Note: every value here is a machine-learned estimate of the named method's result; none was calculated or measured. Some random noise has been added.

What does ML-HSE06 give for the defect-pair binding energy (all species neutral, positive for attraction) of the nearest-neighbour pair of the W adatom and a single Au adatom in monolayer MoS2? about 1.25 eV.
At the ML-HSE06 level, the pair stabilization energy (energy saved by combining two neutral defects into a neutral complex) for the nearest-neighbour configuration of Al occupying one N site and Ti at an interstitial site in orthorhombic Si2N2O is about 3.6 eV.
The pair binding strength (energy by which the neutral pair lies below its separate neutral constituents) obtained with ML-HSE06 for 4H-SiC with Zr at an interstitial site sitting right next to Pt occupying one Si site is 5.20 eV.
ML-HSE06 neutral binding energy (referenced to the two isolated neutral defects, positive if pairing is favoured) for a pair of adjacent defects in BN (F-43m) comprising a vacancy left by a missing N atom and the Se_N substitutional defect: 2.8 eV.
System: the first-neighbour pair formed by one Bi atom in place of a host O atom and the Bi_O substitutional defect in Cu2O (Pn-3m); functional: ML-HSE06; pair binding energy (energy of the isolated neutral defects minus that of the neutral pair): -0.5 eV.
